ML estimates for possibly hypothetical materials:

Calculations on Fe6SiGe3Bi2Mo6 (space group No. 8) with ML-r²SCAN yield a bulk resistivity at room temperature of 119 uOhm cm.

With ML-r²SCAN, we obtain for Ti2WOs3 (space group P-3m1) a shear elastic modulus of 142 GPa.

Calculations on SnSi2O6(10-11) (space group No. 162) with ML-r²SCAN yield an IP of 7.9 eV.

With ML-r²SCAN, we obtain for Mg3Sb4O12F2 (space group P21/c) a bulk modulus B0 of 156 GPa.

Calculations on amorphous Al29.9Mg4.7P3.1Si1.6O60.6 with ML-r2SCAN+rVV10 (remark: a learned potential made the glass) yield an elastic modulus of 135 GPa.

With ML-r2SCAN+rVV10, we obtain for C14H10O2Ag2Br2 (space group P-1) an electron effective mass m* of 4 mₑ.

With ML-r2SCAN+rVV10 with HSE06 band edges, we obtain for Ni(111) on Nb2O5(110) (B-type pentoxide structure) an electron injection barrier of 1.1 eV.

Calculations on Al2PN (space group No. 164) with ML-r²SCAN yield a bulk modulus B0 of 112 GPa.

With ML-HSE06 + SOC, we obtain for the junction between InGaSb (In fraction 0.0625) and HgCdSe (Hg fraction 0.1875) on a (001) ZnTe substrate (remark: this method failed a lab check) a valence band discontinuity ΔEv (positive if higher in the first layer) of 1.3 eV.

Calculations on Sn2GeS3 (space group No. 164) with ML-HSE06 yield a predicted band gap Eg of 0.0 eV.

Calculations on TlSc5S8 (space group C2/m) with ML-r2SCAN+rVV10 yield a shear elastic modulus of 30 GPa.

Calculations on the Y3Ir/amorphous HfSiO4 interface with ML-r²SCAN (remark: a learned potential made the glass; this method failed a lab check) yield an effective metal work function of 3.7 eV.